Estimates, from a fitted model

Columns: ML-estimated fundamental gap [electronvolts]; ML-estimated bulk modulus [GPa]; ML-estimated heat of formation [eV/atom]; ML-estimated average atomic volume [Å³]; ML-estimated Debye temperature [K]
Si0.96Au0.04 | 0.70 90 0.00 18.98 502
K2Ag2SiTe4 | 1.76 21 -0.56 31.4 141
Ga2CuS4 | 1.56 60 -0.78 19.81 306
HgLaKSe3 | 2.41 29 -1.41 30.0 164
Gd4SiO8 | 5.89 150 -3.72 13.56 401
CsCaGa3O6 | 4.74 80 -2.44 14.85 380
Mo0.6W0.4O3 | 2.65 62 -2.02 13.69 357
Ca0.98Ba0.02Y2S4 | 2.94 69 -2.40 23.4 323